All values below are estimates from a machine-learned model of what the named method would give, not calculations or measurements. Some random noise has been added.

The defect-pair binding energy (all species neutral, positive for attraction) for fluorite CaF2 containing the C-on-Ca substitution and Mo at an interstitial site as nearest neighbours, according to ML-HSE06, is 5.47 eV.
Modelling Mn at an interstitial site immediately neighbouring the Ta-on-Ge substitution in quartz-type GeO2 with ML-HSE06, one finds that the binding energy (separated minus paired, all defects neutral) is about 0.34 eV.
Within the ML-r2SCAN approximation, the interfacial dopant segregation energy for the amorphous Hf0.7Ga0.3O1.85/SiGe3(001) interface with an interstitial Pd atom (remark: an idealized interface; a learned potential made the glass) takes the value 0.0 eV.
Here the defect-defect binding energy for a complex of the As_P substitutional defect and a single Se atom replacing P at nearest-neighbour separation in GaP (F-43m) (remark: all defects neutral) is given by ML-HSE06 as 0.6 eV.
Estimated segregation energy for an interstitial Pd atom at the junction of NbH2 and Si(110) (remark: an idealized interface) (ML-r2SCAN): -1.5 eV.
We consider an extra Li atom between lattice sites bound to a vacancy decorated with two Si on adjacent substitutional sites in Ge (Fd-3m) (remark: all defects neutral), for which the ML-HSE06 binding energy of the added interstitial is 1.35 eV.
Q: What is the ML-r2SCAN minimum segregation energy (interface minus semiconductor interior, at the most favourable site) for an extra Pd atom between lattice sites located at the Si(110)/ErSi boundary (remark: an idealized interface)? A: -1.4 eV.
Note on one Co atom in an interstitial position in the first coordination shell of the Li interstitial in Si (Fd-3m): neutral complex binding energy with ML-HSE06 is 1.2 eV.
In ML-HSE06, the pair dissociation energy (energy needed to split the neutral pair into isolated neutral defects) associated with a pair of adjacent defects in quartz-type GeO2 comprising substitutional Br on the O site and an extra Ru atom between lattice sites is 0.2 eV.
